Estimates from a network trained on simulations for known or invented materials (not calculations).

- V3Rh/cadmium telluride (001) interface: ML-r²SCAN interfacial energy 1.29 J/m^2
- I4/mcm W2B(211) on P21/c BaO2H2(001): ML-r2SCAN+rVV10 with HSE06 band edges (remark: this method failed a lab check) n-type Schottky barrier 2.34 eV